Surrogate-model predictions

[ML-estimated r2SCAN+rVV10] Cmcm Ta3N5(001) on R-3c Al6Ge5(10-11): interfacial work of separation = 1.74 J m⁻²
[ML-estimated r2SCAN+rVV10] Zr3Te(101) (I-4) on top of Li(110) (Im-3m): interfacial work of separation = 1.5 J m⁻²